Surrogate-model predictions

We ran ML-r2SCAN+rVV10 on Mn2Au(110) grown on CdO(100) (remark: this method failed a lab check: work of separation) and found that its work of separation per unit area is 1.63 J m⁻².

We ran ML-r2SCAN+rVV10 on Cr5B3(101) grown on NdHg(100) and found that its work of separation per unit area is 3.73 J m⁻².

We ran ML-r2SCAN+rVV10 on RbO(001) grown on TlBiS2(0001) and found that its work of separation per unit area is 0.42 J m⁻².

We ran ML-r2SCAN+rVV10 on P63/mmc Tb(0001) on Fddd TiSi2(010) and found that its work of separation per unit area is 3.19 J m⁻².

When P63/mmc Ru(0001) on F-43m LiZnN(110) is calculated with ML-r2SCAN+rVV10 (remark: this method failed a lab check: work of separation), the work of separation per unit area is 2.57 J m⁻².

We ran ML-r2SCAN+rVV10 on Fm-3m Cu(110) on R-3m Bi2Te3(0001) (remark: this method failed a lab check: work of separation) and found that its work of separation per unit area is 1.11 J m⁻².

We ran ML-r2SCAN+rVV10 on VH2(111) grown on ScS(100) and found that its work of separation per unit area is 1.09 J m⁻².

When Ir(100) grown on WC(10-11) is calculated with ML-r2SCAN+rVV10, the work of separation per unit area is 6.05 J m⁻².

We ran ML-r2SCAN+rVV10 on Mo3Te4(10-11) grown on Ti3O(10-10) and found that its work of separation per unit area is 2.24 J m⁻².

When V3Sb(100) grown on NaI(100) is calculated with ML-r2SCAN+rVV10 (remark: this method failed a lab check: work of separation), the work of separation per unit area is 0.47 J m⁻².

When F-43m YNiSb(100) on F-43m InSb(100) is calculated with ML-r2SCAN+rVV10, the work of separation per unit area is 1.78 J m⁻².

We ran ML-r2SCAN+rVV10 on Ce(111) on Ta-ended Ta2N(10−11) (ε-Fe2N structure) (remark: this method has passed no lab check, and failed one on pairs that react) and found that its interface separation energy is 3.76 J m⁻².